| Formula | Symmetry | Theory | Hole mass [m_0] |
|---|---|---|---|
| As7PO20 | P1, #1 | ML-r2SCAN | 7.8 |